# Predictions of a model fitted to DFT (not first-principles results)

Compound  Space group  Case  Method  Remark  Result
LaBiSe3  Pnma  Gd on La's site  ML-DFT-HSE06  further charges may be stable; 4f levels left out  ε(1+/0) − E_v 0.01 eV
a-SiO2/uranium oxide/a-HfO2 heterostructure  -  -  ML-DFT-r2SCAN  a learned potential made the glass; this method failed a lab check; the HfO2 is largely crystalline  threshold voltage shift -0.257 V
tungsten (W)  -  dilute solid solution of palladium  ML-DFT-r2SCAN  -  E_sol relative to the pure solute element 1.48 eV
Ca3Hf3FeBi2  P-62m  -  ML-DFT-r2SCAN  -  shear modulus of elasticity 35.3 GPa
Sr4In3Al  Pmm2  -  ML-DFT-r2SCAN  -  shear modulus of elasticity 17.9 GPa
Rh  Fm-3m  dilute Co solute  ML-DFT-r2SCAN  -  E_sol relative to the pure solute element 0.16 eV
Ni(111)/ML SnS contact  -  -  ML-r²SCAN+rVV10 with HSE06 band edges  this method failed a lab check  n-type Schottky barrier 0.77 eV
niobium (Nb)  -  dilute solid solution of copper  ML-DFT-r2SCAN  -  E_sol relative to the pure solute element 0.46 eV